Every entry in this file is a machine-learned estimate of what the listed functional would return, not a calculated or measured result. Some random noise has been added.

Entry for Ru(0001) bonded to LaAlO3(10-10) (rhombohedral perovskite structure) with S at an areal density of 7.9 nm^-2 in between (remark: not checked against measurements): ML-r2SCAN work of separation (relaxed separated slabs minus the joined interface, per unit area, with the impurity on its preferred side) = 0.00 J/m².
For the relaxed adhesion energy (work per area to split the interface, minimized over which surface keeps the impurity) of Pd(111) bonded to In2O3(11-20) (corundum structure) with 3.3 atoms/nm² of C in between (remark: this method failed a lab check: a work of adhesion's change between two substrates), ML-r2SCAN+rVV10 yields 1.5 J/m2.
The ML-r2SCAN number for the film-substrate work of separation (including relaxation, with the impurity remaining on the surface where it is more stable) of an interface holding Zr at an areal density of 10.1 nm^-2 between Cu3Au(111) and fluorite-type CaF2(111) (remark: not checked against measurements) is 1.0 J/m².
Applied to SiO2(110) (rutile structure) coated with Bi(0001), with 1.86 ML of B at the boundary (remark: not checked against measurements), ML-r2SCAN gives the interfacial work of separation (both surfaces relaxed, impurity retained by the one that binds it more strongly) as about 0.03 J/m².
The ML-r2SCAN functional places the film-substrate work of separation (including relaxation, with the impurity remaining on the surface where it is more stable) for an interface holding 0.56 ML of C between Al3Sc(111) and SiC(11-20) (4H structure) (remark: not checked against measurements) at 2.7 J/m2.
Estimated relaxed work of separation for Li(110) in contact with N-ended Ta2N(-12-11) (ε-Fe2N structure) across an interface containing 3.9 atoms/nm² of S (remark: this method has passed no lab check, and failed one on pairs that react) (ML-r2SCAN+rVV10): 1.86 J/m2.
According to ML-r2SCAN+rVV10, the work of separation (relaxed separated slabs minus the joined interface, per unit area, with the impurity on its preferred side) for RuAl(110) on TaB(111) (CrB structure) with an amount of Cr equivalent to 0.62 ML trapped beneath the film (remark: this method has passed no lab check, and failed one on pairs that react) equals 4.63 J/m2.
Note that the ML-r2SCAN+rVV10 interfacial work of separation for a layer of Na(110) on a substrate of B-ended aluminium diboride-type TiB2(0001) with an amount of B equivalent to 1.50 ML sandwiched between them (remark: this method has passed no lab check, and failed one on pairs that react) is 1.5 J/m².
Our ML-r2SCAN estimate of the film-substrate work of separation (including relaxation, with the impurity remaining on the surface where it is more stable) for the Nb(110)/tugarinovite-type MoO2(010) stack with F at a coverage of 1/2 ML between the layers (remark: not checked against measurements) is 1.51 J/m².
